Zn3TeS2 in Cc, Cr(Zn) center / an ML model of the study of a defect (r2SCAN, against HSE06's band edges) (remark: further charges may be stable) / formation energy of the defect with the Fermi level at mid-gap, under growth conditions that favour it: 0.87 eV
lead sulfide in Pnma, Cl(S) center, in the growth that favours it most / ML-r2SCAN+rVV10 with HSE06 band edges (remark: further charges may be stable) / formation energy for EF in the middle of the band gap: -0.16 eV
FeN in P42/mnm, N vacancy, in the growth that favours it most / ML-r2SCAN with HSE06 band edges (remark: further charges may be stable) / formation energy for EF in the middle of the band gap: 1.51 eV
ScLu2N3 in P-3m1, H(i) center / an ML model of the study of a defect (r2SCAN, against HSE06's band edges) (remark: further charges may be stable) / formation energy of the defect with the Fermi level at mid-gap, under growth conditions that favour it: 0.83 eV